ML-r2SCAN predicts that Ba8Ca4YSc2Ge3 (P-6m2, No. 187) has a longitudinal sound speed of 2.97 km/s.
ML-r2SCAN predicts that Y5Ga5Ru4Rh6 (R3m) has a longitudinal sound speed of 4.97 km/s.
ML-r2SCAN+rVV10 gives GeBi2Pb3Se7 (C2/m, No. 12) a longitudinal sound speed of 3.09 km/s.
ML-r2SCAN predicts that KLa13VO24 (P-1) has a longitudinal sound speed of 5.13 km/s.
ML-r2SCAN predicts that Al21Cr8Ir15Ru7 (R3) has a longitudinal sound speed of 5.82 km/s.
ML-r2SCAN gives Hf3ZrGa3SnPt4 (F-43m, No. 216) a longitudinal sound speed of 4.27 km/s.
ML-r2SCAN+U predicts that MgNiRhO4 (Imma, No. 74) has a longitudinal sound speed of 6.67 km/s.
ML-r2SCAN predicts that Mo5N6 (P63/mcm) has a longitudinal sound speed of 8.58 km/s.
ML-r2SCAN predicts that AsCr2Mn (F-43m, No. 216) has a longitudinal sound speed of 4.60 km/s.
ML-r2SCAN gives RuLa2Si3 (Fddd, No. 70) a longitudinal sound speed of 5.23 km/s.
ML-r2SCAN+rVV10 predicts that C16H10O10Rh2 (P-1, No. 2) has a longitudinal sound speed of 3.31 km/s.
ML-r2SCAN gives ScMgPt2 (Fm-3m, No. 225) a longitudinal sound speed of 4.04 km/s.
ML-r2SCAN predicts that V2Zn2PdRu2Rh (P4mm, No. 99) has a longitudinal sound speed of 5.69 km/s.
ML-r2SCAN predicts that Mg2Pa2Ge2Ru3Rh3 (Immm) has a longitudinal sound speed of 4.93 km/s.
ML-r2SCAN+rVV10 predicts that Ba2SrAs2 (P-3m1) has a longitudinal sound speed of 3.27 km/s.
ML-r2SCAN predicts that YSc2Cu2 (Cmcm, No. 63) has a longitudinal sound speed of 4.84 km/s.